Surrogate-model predictions

| formula | space group | case | theory | result |
|---|---|---|---|---|
| BN | F-43m | Si on B's site next to interstitial F | ML-estimated HSE06 hybrid DFT | binding energy E<sub>b</sub> for neutral pair from neutral constituents (positive if bound) 5.7 eV |
| In2O3 | Ia-3 | Ag migration by the interstitial mechanism, bixbyite, charge +2 | surrogate r2SCAN meta-GGA | migration barrier 0.77 eV |